Properties predicted by machine learning for possibly hypothetical materials.

Within ML-hybrid DFT (HSE06), Ca4Cu3LiBa16 intermetallic (space group P-1) is found to have an energy of formation of 0.0 eV per atom. the vanadium nickel phosphide V3NiP2 (space group Pmn21) was studied in ML-r²SCAN+rVV10, where its bulk modulus equals 205 GPa. AuSn (10-10) on Nb3Te (111) was studied in ML-r²SCAN+rVV10 (remark: this method failed a lab check), where its work of separation equals 2.9 J/m². amorphous SiO2/HfO2 with an oxide layer of 75% Cs and 25% Ga was studied in ML-DFT (r2SCAN) (remark: a learned potential made the glass; this method failed a lab check; the HfO2 is largely crystalline), where its threshold shift equals -1.75 V.